A fitted model's guesses for known or invented materials (not simulated directly):

| crystal | theory | remark | valence offset (film less substrate) [eV] |
|---|---|---|---|
| Cu3VSe4(110) [P-43m] on top of BAsO4(100) [I-4] | ML-r2SCAN+rVV10 with HSE06 band edges | - | 5.68 |
| LaYO3(100) [Pnma] on top of CuInTe2(001) [I-42d] | ML-r2SCAN+rVV10 with HSE06 band edges | - | -2.65 |
| Ca2PI(0001) [R-3m] on top of In2Si2O7(110) [C2/m] | ML-r2SCAN+rVV10 with HSE06 band edges | - | 2.64 |
| HfS2(0001) [P-3m1] on top of B6As(01-12) [R-3m] | ML-r2SCAN+rVV10 with HSE06 band edges | - | 0.79 |
| B(11-20) [R-3m] on top of Cu2ZnSnS4(001) [I-4] | ML-r2SCAN+rVV10 with HSE06 band edges | - | 0.83 |
| Fm-3m HfO2(110) on R-3 CaSnO3(0001) | ML-r2SCAN+rVV10 with HSE06 band edges | - | 1.28 |
| P-4m2 HgCdTe2(100) [zincblende (110)] on Pnma CaZrO3(100) | ML-r2SCAN+rVV10 with HSE06 band edges | - | 2.78 |
| CaO2(001) [I4/mmm] on top of AlSb(110) [F-43m] | ML-r2SCAN+rVV10 with HSE06 band edges | - | -1.62 |
| Fm-3m MgO(100) on Pm-3m PbTiO3(100) | ML-r2SCAN+rVV10 with HSE06 band edges | - | -0.61 |
| PbCl2(100) [Pnma] on top of SrN2O6(100) [Pa-3], coincidence cell 2 | ML-r2SCAN+rVV10 with HSE06 band edges | - | 1.53 |
| CdTe(110) [F-43m] on top of InP(100) [F-43m] | ML-r2SCAN+rVV10 with HSE06 band edges | - | 0.21 |
| Ba2NF(0001) [R-3m] on top of SrTiO3(100) [Pm-3m], coincidence cell 3 | ML-r2SCAN+rVV10 with HSE06 band edges | - | 2.74 |
| CdS(11-20) [P63mc] on top of ScN(100) [Fm-3m] | ML-r2SCAN+rVV10 with HSE06 band edges | - | -1.04 |
| Cmcm BaPdS2(110) on F-43m TbNiSb(110) | ML-r2SCAN+rVV10 with HSE06 band edges | 4f levels left out | -1.08 |
| RbHgF3(100) [Pm-3m] on top of MgCl2(0001) [P-3m1] | ML-r2SCAN+rVV10 with HSE06 band edges | - | 3.05 |
| CuAlS2(110) [I-42d] on top of RbNdSe2(10-11) [R-3m] | ML-r2SCAN+rVV10 with HSE06 band edges | 4f levels left out | -0.26 |
| MnTe(10-10) [P63/mmc] on top of WSe2(0001) [P63/mmc] | ML-r2SCAN+rVV10 with HSE06 band edges | - | -0.42 |
| Ba2HfS4(110) [I4/mmm] on top of AlAs(111)A [F-43m] | ML-r2SCAN+rVV10 with HSE06 band edges | - | -1.21 |
| Cu2CdSiSe4(110) [Pmn21] on top of CuAlS2(101) [I-42d] | ML-r2SCAN+rVV10 with HSE06 band edges | - | 0.38 |
| I4/m Ga2Te5(121) on Fd-3m CoCr2O4(100) | ML-r2SCAN+rVV10 with HSE06 band edges | - | 1.26 |
| NiFe2O4(010) [Imma] [spinel (110)] on top of InGaO3(11-20) [P63/mmc] | ML-r2SCAN+rVV10 with HSE06 band edges | - | 1.26 |
| P-3m1 Ho2O2Se(01-11) on Pm-3m CaTiO3(100) | ML-r2SCAN+rVV10 with HSE06 band edges | 4f levels left out | 1.82 |
| KTaO3(110) [Pm-3m] on top of CuInS2(110) [I-42d] | ML-r2SCAN+rVV10 with HSE06 band edges | - | -2.74 |
| Ca3Ti2O7(100) [Cmc21] on top of AuBr(001) [P42/ncm] | ML-r2SCAN+rVV10 with HSE06 band edges | - | -0.07 |
| I-43d Bi4Ge3O12(100) on F-43m BN(100) | ML-r2SCAN+rVV10 with HSE06 band edges | - | -0.87 |
| Fd-3m C(100) on Pna21 MgGeN2(010) | ML-r2SCAN+rVV10 with HSE06 band edges | - | 1.82 |
| AlAs(110) [F-43m] on top of InGaSb2(001) [P-4m2] [zincblende (100)] | ML-r2SCAN+rVV10 with HSE06 band edges | - | -1.16 |
| P4/mmm TlAlF4(001) on Cmc21 BaMgF4(010) | ML-r2SCAN+rVV10 with HSE06 band edges | - | 3.03 |
| Fm-3m NaCl(100) on F-43m ZnS(110), fit 2 | ML-r2SCAN+rVV10 with HSE06 band edges | - | -1.86 |
| P63mc InN(11-20) on F-43m InP(100), fit 2 | ML-r2SCAN+rVV10 with HSE06 band edges | - | -0.45 |
| Fm-3m MgO(100) on P63mc ZnO(11-20) | ML-r2SCAN+rVV10 with HSE06 band edges | - | -0.34 |
| NaCl(110) [Fm-3m] on top of PbTiO3(100) [Pm-3m] | ML-r2SCAN+rVV10 with HSE06 band edges | - | -1.09 |